Ru4Mn8Cu (C2/m, No. 12) was studied in ML-r2SCAN, where its plasma energy equals 2.39 eV.
Within ML-r2SCAN, MnPd2Ag (P4/mmm, No. 123) is found to have a plasma energy of 5.30 eV.
Within ML-r2SCAN, ordered Zr0.6Ti0.4 (C2/c, No. 15) is found to have a plasma energy of 2.49 eV.
Ga3Rh4P4 (Immm, No. 71) was studied in ML-r2SCAN, where its plasma energy equals 3.47 eV.
Within ML-r2SCAN, Y2ScC2 (R-3m, No. 166) is found to have a plasma energy of 2.25 eV.
Within ML-r2SCAN, NbV2C2Se2 (P-3m1, No. 164) is found to have a plasma energy of 2.71 eV.
Within ML-r2SCAN, V8GeSi9As6 (Pmm2) is found to have a plasma energy of 1.65 eV.
Within ML-r2SCAN, La2MoMnSi2C (Cm) is found to have a plasma energy of 1.50 eV.
Within ML-r2SCAN, Ba2Sc8Co3Ir5 (I4/mmm, No. 139) is found to have a plasma energy of 2.44 eV.
LaFePd9Pt6 (Pm) was studied in ML-r2SCAN, where its plasma energy equals 3.19 eV.
Mo3Nb5 (Amm2, No. 38) was studied in ML-r2SCAN, where its plasma energy equals 7.27 eV.
Within ML-r2SCAN, Zr6Ta12Ti14Mo3Ir8 (Amm2, No. 38) is found to have a plasma energy of 2.94 eV.